Compound & Functional & Remark & Static dielectric constant \\
\hline
amorphous In55Ti45 oxide & ML-DFT (r2SCAN) & a learned potential made the glass & 22 \\
a-HfZrON (32.2 at.% Hf, 1.7 at.% Zr, 62.8 at.% O and 3.3 at.% N) & ML-DFT (r2SCAN) & a learned potential made the glass & 20 \\
amorphous Sn75Al22Zn3 oxide & ML-DFT (r2SCAN) & a learned potential made the glass & 14 \\
amorphous Hf60B40 oxynitride with 43% N & ML-DFT (r2SCAN) & a learned potential made the glass & 17 \\